Estimated by a model fitted to DFT

ML-estimated r2SCAN predicts that S interstitial [0] in HfO2 in Pca21 (polar orthorhombic) has an energy barrier for diffusion (excluding formation) of 1 eV.
surrogate HSE06 predicts that Hf replacing an Al atom next to substitutional Na on the Al sublattice in θ-Al2O3 has a reaction energy gain for Hf_Al(+1) + Na_Al(-1) → Hf_Al–Na_Al(0) of 0.8 eV.